Q: What does ML-r2SCAN give for Ta2Ge2PO11 in R3c, #161?
A: The vibrational free energy (298 K) is 49 meV/atom.

Q: What does ML-r2SCAN+U give for FeSrVF6 in C2?
A: The hole density of states mass is 25.3 m_e.

Task: estimate the ML-r2SCAN result for LaRh2In2 in P4/nmm, #129.
Answer: lowest plasma frequency 2.75 eV

Task: estimate the ML-r2SCAN+U result for NiTi2O2(PO4)2 in P21/c.
Answer: elastic constant (C13) 78 GPa

Q: What does ML-r2SCAN give for Pd3PtGe2 in Cmc21, #36?
A: The predicted band gap with spin-orbit coupling is 0.00 eV.

Task: estimate the ML-r2SCAN result for Ta6Rh5V in Immm.
Answer: elastic constant (C12) 200 GPa

Q: What does ML-r2SCAN+rVV10 give for Nb2CoSe4S2 in R3m, #160?
A: The states at Fermi level is 0.271 per eV per atom.

Task: estimate the ML-r2SCAN+rVV10 result for sulvanite-type Cu3VSe4 (100)/orthorhombic CsS (011).
Answer: shortest distance across 2.20 Å

Task: estimate the ML-r2SCAN result for CaHfIr2Al in I-4m2, #119.
Answer: states at Fermi level 0.452 per eV per atom

Task: estimate the ML-r2SCAN+rVV10 result for C16H8Br2N2 in Cc, #9.
Answer: universal anisotropy index 3.9

Q: What does ML-r2SCAN+rVV10 give for KSe4S5 in P-1?
A: The hole mass (along c) is 1.38 m_e.

Q: What does ML-r2SCAN give for Ti3Ge3BAs2 in P-3m1, #164?
A: The interband ε2 (5 eV) is 13.3.